Surrogate-model predictions

{"compound": "Sc2O3", "space_group": "Ia-3", "system": "vacancy-assisted Na on Sc sites (with V_Sc) in charge state -5, bixbyite", "method": "ML-predicted HSE06", "energy barrier for diffusion (excluding formation) [eV]": 2.32}
{"compound": "wurtzite GaN", "system": "potassium atom occupying a gallium site paired with manganese at a gallium site", "method": "ML-HSE06", "fixed-charge binding energy (q = -1) [eV]": 1.11}
{"compound": "zinc-blende InP", "space_group": "F-43m", "system": "nearest-neighbour pair of Ag substituting for In and a single Nb atom replacing In", "method": "surrogate HSE06", "remark": "shallow levels aren't counted", "thermodynamic +1/0 level above the valence band [eV]": 0.08}
{"compound": "HfZrO4", "space_group": "Pc", "system": "Ca_Zr-Sr_Hf pair, an ordered alloy", "method": "ML-predicted HSE06", "remark": "shallow levels aren't counted", "transition level above valence band (0/-2) [eV]": 1.31}
{"compound": "beta-Si3N4", "space_group": "P63/m", "system": "first-neighbour pair formed by substitutional Ca on the Si site and C at an interstitial site", "method": "surrogate HSE06", "binding energy (attraction positive) for Ca_Si(-1) + C_i(+1) → Ca_Si–C_i(0) [eV]": 2.72}
{"compound": "cubic Y2O3", "space_group": "Ia-3", "system": "complex of a Ga_O substitution and a Be atom at an interstitial site", "method": "ML-estimated HSE06", "neutral-state association energy [eV]": 1.49}
{"compound": "silicon", "system": "extra C atom between lattice sites with Ni at an interstitial site as its nearest neighbour", "method": "ML-HSE06", "binding energy (attraction positive) for C_i(+1) + Ni_i(0) → C_i–Ni_i(+1) [eV]": 0.73}
{"compound": "diamond", "system": "interstitial Be next to a Cr_i interstitial", "method": "surrogate HSE06", "remark": "shallow levels aren't counted", "0/-1 charge-state transition energy above the VBM [eV]": 5.01}
{"compound": "cubic BN", "system": "substitutional Ga on the B site and one Se atom in place of a host N atom on neighbouring sites", "method": "ML-HSE06", "binding energy of the -1 complex [eV]": 1.36}
{"compound": "m-ZrO2", "system": "Nb on Zr's site next to W on Zr's site", "method": "estimated HSE06", "pair binding energy (Nb_Zr(+1) + W_Zr(0) → Nb_Zr–W_Zr(+1)) [eV]": 0.08}
{"compound": "ZnSe", "space_group": "F-43m", "system": "Pd interstitial in the 0 charge state, zinc-blende", "method": "ML-predicted HSE06", "migration energy [eV]": 0.41}
{"compound": "bixbyite In2O3", "system": "Be occupying one In site in the first coordination shell of the Na interstitial", "method": "ML-HSE06", "binding energy for Be_In(0) + Na_i(+1) → Be_In–Na_i(+1) [eV]": 0.58}